Properties predicted by machine learning for real and hypothetical materials (not calculations).

Within ML-r2SCAN, YErO$_{3}$ (space group Pnma, no. 62) (remark: 4f levels left out) is found to have a predicted E$_{g}$^dir of 5.12 eV.
Zn$_{4}$Ga$_{3}$B$_{5}$O$_{16}$ (space group P2, no. 3) was studied in ML-HSE06, where its predicted E$_{g}$^dir equals 5.47 eV.
Within ML-r2SCAN, Al$_{12}$In$_{4}$Se$_{12}$S$_{3}$O$_{9}$ (space group I4$_{1}$md, no. 109) is found to have a predicted E$_{g}$^dir of 1.86 eV.
Within ML-HSE06, LiV$_{4}$Se$_{10}$ (space group P1, no. 1) is found to have a predicted E$_{g}$^dir of 0.77 eV.
Within ML-r2SCANh, SrAl$_{2}$O$_{4}$ (space group Pbcm, no. 57) is found to have a predicted E$_{g}$^dir of 5.76 eV.
C$_{13}$H$_{16}$ClBr$_{3}$O$_{2}$S (space group P-1, no. 2) was studied in ML-r2SCAN+rVV10, where its predicted E$_{g}$^dir equals 3.57 eV.
ZrSi2O6 (space group C2/c) was studied in ML-HSE06, where its predicted E$_{g}$^dir equals 7.04 eV.
Sr$_{2}$Co$_{4}$Te$_{3}$Cl$_{6}$ (space group P4/nmm, no. 129) was studied in ML-rev-vdW-DF2, where its predicted E$_{g}$^dir equals 0.41 eV.
Within ML-r2SCAN+rVV10, C$_{6}$H$_{8}$ZnN$_{2}$O$_{4}$S (space group Cmcm, no. 63) is found to have a predicted E$_{g}$^dir of 3.47 eV.
Within ML-r2SCANh, Ca$_{5}$La$_{3}$Y$_{2}$Ga$_{5}$O$_{20}$ (space group Pnma, no. 62) is found to have a predicted E$_{g}$^dir of 5.12 eV.
Within ML-HSE06, KNaLi$_{2}$Y$_{4}$Te$_{8}$ (space group Imm2, no. 44) is found to have a predicted E$_{g}$^dir of 1.74 eV.
BeSc3C2F3 (space group P63mc) was studied in ML-r2SCAN, where its predicted E$_{g}$^dir equals 1.62 eV.
Within ML-HSE06, Ag$_{2}$HgOI$_{2}$ (space group Cmc2$_{1}$, no. 36) is found to have a predicted E$_{g}$^dir of 2.11 eV.
CaTl$_{2}$Fe$_{3}$N$_{2}$O$_{10}$ (space group P2$_{1}$2$_{1}$2, no. 18) was studied in ML-r2SCAN+U, where its predicted E$_{g}$^dir equals 1.68 eV.
Within ML-r2SCAN+U, Ce$_{2}$F$_{5}$Cl (space group Pm, no. 6) is found to have a predicted E$_{g}$^dir of 2.08 eV.
Ca$_{3}$Al$_{2}$HfO$_{8}$ (space group P-3m1, no. 164) was studied in ML-HSE06, where its predicted E$_{g}$^dir equals 5.50 eV.
Bi$_{2}$P$_{8}$Se$_{3}$Br$_{2}$ (space group Pmn2$_{1}$, no. 31) was studied in ML-HSE06, where its predicted E$_{g}$^dir equals 2.08 eV.
Within ML-r2SCAN, Na$_{4}$USi$_{2}$Mo$_{2}$O$_{15}$ (space group P2$_{1}$2$_{1}$2$_{1}$, no. 19) is found to have a predicted E$_{g}$^dir of 2.66 eV.
Within ML-r2SCAN+U, Cs$_{2}$Cu$_{3}$Ge$_{5}$O$_{14}$ (space group P-1, no. 2) is found to have a predicted E$_{g}$^dir of 2.40 eV.
SrRu(AsO4)2 (space group P-1) was studied in ML-HSE06, where its predicted E$_{g}$^dir equals 2.39 eV.
Within ML-HSE06, Mg$_{2}$(S$_{2}$)Cl$_{2}$ (space group P-3m1, no. 164) is found to have a predicted E$_{g}$^dir of 3.53 eV.
Ge$_{13}$H$_{11}$BrO$_{5}$ (space group P-1, no. 2) was studied in ML-HSE06, where its predicted E$_{g}$^dir equals 2.77 eV.
SrZnP (space group C2/m, no. 12) was studied in ML-HSE06, where its predicted E$_{g}$^dir equals 1.26 eV.
Within ML-HSE06+D3, RhSbSiSe5 (space group C2/c) is found to have a predicted E$_{g}$^dir of 1.22 eV.